{"compound": "glassy Si18.8Ta8.6Ti4.5O68.1", "method": "ML-r²SCAN", "remark": "a learned potential made the glass", "estimated gap with tail states [eV]": 3.6}